Estimates for ideal, clean interfaces

1. R3̄m PtCoO₂(0001)/Pnma Ba₃GeO(010) stack: estimated r2SCAN+rVV10 (remark: this method failed a lab check: work of separation) work of separation 2.37 J/m²
2. P6₃/mmc VP(101̄0)/I4/m Nb₅Se₄(110) stack: estimated r2SCAN+rVV10 work of separation 1.12 J/m²
3. Pm3̄n W(111)/Fm3̄m Ir(111) stack: estimated r2SCAN+rVV10 work of separation 6.38 J/m²
4. Fm-3m Rh(100) on F-43m ZnS(110): estimated r2SCAN+rVV10 (remark: this method failed a lab check: work of separation) work of separation 2.29 J/m²
5. P63/mmc NbSe2(0001) on Pnnm FeSe2(001): estimated r2SCAN+rVV10 (remark: this method failed a lab check: work of separation) work of separation 0.62 J/m²
6. P6₃/mmc Ru(0001)/Fd3̄m MgCu₂(100) stack: estimated r2SCAN+rVV10 work of separation 3.49 J/m²
7. Pm3̄m Pd₃Sn(111)/C2/m Pt₃Si(111̄) stack: estimated r2SCAN+rVV10 work of separation 3.33 J/m²
8. Fm3̄m LiBr(110)/P4/nmm Bi₂OS₂(001) stack: estimated r2SCAN+rVV10 work of separation 0.28 J/m²
9. P6₃/mmc ZrNi₃(101̄1)/P6₃/mmc Mg(101̄0) stack: estimated r2SCAN+rVV10 work of separation 3.36 J/m²
10. Cmcm MgTi₂O₅(110)/R3̄ MgPdF₆(011̄2) stack: estimated r2SCAN+rVV10 work of separation 0.83 J/m²
11. Cmcm Fe3Al2Si4(010) on P42/nmc ZrO2(100): estimated r2SCAN+rVV10 (remark: this method failed a lab check: work of separation) work of separation 2.61 J/m²
12. Fm3̄m Li₂Te(111)/Cmc2₁ Sr₂Nb₂O₇(010) stack: estimated r2SCAN+rVV10 work of separation 0.7 J/m²
13. I4/mcm Zr₂Ni(110)/4H SiC(101̄0) stack: estimated r2SCAN+rVV10 (remark: this method failed a lab check: work of separation) work of separation 4.1 J/m²
14. Im3̄m V(110)/P6₃/mmc InGaO₃(0001) stack: estimated r2SCAN+rVV10 (remark: this method failed a lab check: work of separation) work of separation 3.9 J/m²
15. I4/mmm HfH₂(101)/P3̄m1 Co₂AlSi₂(112̄0) stack: estimated r2SCAN+rVV10 work of separation 2.52 J/m²
16. Cmce CoGe₂(201)/P4/nmm ZrSiSe(001) stack: estimated r2SCAN+rVV10 work of separation 0.47 J/m²